Estimated by a model fitted to DFT

film of cubic RuSi (110) on cubic BP (110) / estimated r2SCAN+rVV10 / ideal work of separation (W_sep) 2.6 J m⁻²
Cu(001) on B-ended Ta2B(001) (CuAl2 structure) / estimated r2SCAN+rVV10 (remark: this method has passed no lab check, and failed one on pairs that react) / separation work 3.9 J m⁻²
film of hexagonal NbSi₂ (10-10) on cubic Co₂MnSi (110) / estimated r2SCAN+rVV10 / ideal work of separation (W_sep) 3.6 J m⁻²
film of fcc Pd (111) on tetragonal W₅Si₃ (100) / estimated r2SCAN+rVV10 / ideal work of separation (W_sep) 4 J m⁻²
Ibam Ti6Ge5(110) on Pm-3m TmTl(111) / estimated r2SCAN+rVV10 / ideal work of separation (W_sep) 2.5 J m⁻²
film of monoclinic PbTi₃O₇ (001) on orthorhombic K₂Se₃ (110) / estimated r2SCAN+rVV10 / ideal work of separation (W_sep) 0.7 J m⁻²
film of cubic BAs (110) on A-type Nd₂O₃ (0001) / estimated r2SCAN+rVV10 / ideal work of separation (W_sep) 1.2 J m⁻²
film of C15 YRh₂ (111) on CsCl-type YbIn (110) / estimated r2SCAN+rVV10 / ideal work of separation (W_sep) 2.7 J m⁻²